These notes report only estimates from a machine-learned model of what the named methods would give, not calculations or measurements. Some random noise has been added.

Our ML-HSE estimate of the interstitial detachment energy (cost of moving the added interstitial far from the cluster, all species neutral) for the defect in Si made by adding one Al atom in an interstitial position to the dopant-decorated vacancy SeV is 5.19 eV.
Evaluating the interstitial-to-cluster binding energy for diamond-cubic Ge (Fd-3m) containing a single C interstitial attached to the vacancy-dopant cluster Te2V (remark: all defects neutral) with ML-HSE gives 1.93 eV.
Next is an interstitial Ni atom trapped by a vacancy with two Zn on neighbouring lattice sites in diamond cubic silicon (Fd-3m, no. 227), where ML-HSE puts the sequential binding energy (energy with which the preformed neutral cluster holds one further neutral interstitial) at 2.1 eV.
This section concerns the Pt–C complex (Ptᵢ–C(Si)) in zinc-blende Si₀.₅Ge₀.₅ (alloy in an ordered configuration), whose complex binding energy (positive means attraction) for neutral pair from neutral constituents in ML-HSE is about 0.2 eV.
The value we adopt for the ML-HSE association energy for neutral defects (positive if bound) of F(Ge)–Cd(Si) in zinc blende SiGe (an ordered alloy) is about 2.4 eV.
Using ML-HSE, we find that the stepwise interstitial binding energy for the dopant-decorated vacancy N4V in Ge with interstitial N attached (remark: all defects neutral) is 2.3 eV.
What does ML-HSE give for the incremental interstitial binding energy of the Al_i defect added to the vacancy-centred Sb3V cluster in diamond cubic Si (Fd-3m, No. 227) (remark: all defects neutral)? 3.85 eV.
